AuGa2SrZn(116) surface (I-4m2) / ML-r2SCAN meta-GGA / specific surface energy 0.88 J/m²
amorphous Si73Ti27 oxide / ML-r²SCAN+rVV10 (remark: a learned potential made the glass) / formation energy per atom -3.04 eV/atom
LuSc6Se8 (Fm-3m) / ML-r2SCAN meta-GGA / ωp 4.12 eV
As39La36S14Sb11 glass / ML-r²SCAN+rVV10 (remark: a learned potential made the glass) / mass density 5.85 g/cm3
single-layer WSe2 contacted by TiC (100) / ML-r²SCAN+rVV10 / energy per unit area to separate the interface into unrelaxed slabs 0.43 J/m²
HfNi3O10TaV (Pnma) / ML-HSE06 hybrid DFT / optical permittivity ε_opt 4.71
Al0.8Si0.13Ca0.07O1.53 glass / ML-r2SCAN meta-GGA (remark: a learned potential made the glass) / dielectric constant κ (static) 8.2
Ba3Sr3Ag4 (Amm2), (100) surface / ML-DFT (PBEsol) / specific surface energy 0.45 J/m²
cubic ZnS (111)A/trigonal Hf2N2S (0001) interface, fit 2 / ML-r²SCAN+rVV10 with HSE06 band edges / valence band offset of the film with respect to the substrate -0.65 eV
Ca6CuF6GaP4 (P-1) / ML-HSE06 hybrid DFT / optical permittivity ε_opt 6.03
RhPS4 (I-4), (110) surface / ML-r2SCAN meta-GGA / ionisation energy 6.03 eV
O5SiSm2 (Pnma) / ML-r2SCAN meta-GGA / εs 12.5